Estimates, from a fitted model

Columns: ML-estimated atomic volume Ω [Å³ per atom]; ML-estimated bulk modulus [GPa]; ML-estimated Debye temperature [K]
ZnH20S2P2O14: 9.44, 24, 361
Mn5S4Br2O12: 15.32, 47, 319
CuC6H10S4: 11.86, 12, 265
Rb4BaW3O12: 19.00, 33, 211
FeH5C6ClO: 12.22, 15, 276
PrB2ClS4: 20.2, 43, 292
CsH2Re3BrO3: 17.84, 31, 187
H6N3O: 8.04, 13, 345
Mg4P2O9: 11.25, 100, 668
Sc3SnC: 18.32, 110, 495
Al2BiO2: 15.95, 76, 293
Pna21 RbTiP0.6As0.4O5: 14.26, 80, 465
Ga2Rh: 15.05, 140, 356
Pt2Au: 15.58, 250, 219